Learned estimates of DFT results for real and hypothetical materials

Zn26CrNi47Ir6 in Pmm2 / ML-r2SCAN / density: 10.1 g/cm³